# Values estimated by a neural network for materials that may not exist

We ran ML-r2SCAN+U on the chromium tantalum oxide CrTaO₄ (I4̄m2, tetragonal) and found that its m_e* is 0.6 m_0.